Estimates, from a fitted model

ML-estimated melting temperature of Cd0.38Sr0.62Br2 at 300 K: 876 K